Estimates for ideal, clean interfaces

[estimated r²SCAN+rVV10] P63/mmc AuSn(10-10) on C2/m Nb6C5(110): separation work = 2.42 J m-2
[estimated r²SCAN+rVV10] TlSe (211) on KCuO2 (010): separation work = 0.46 J m-2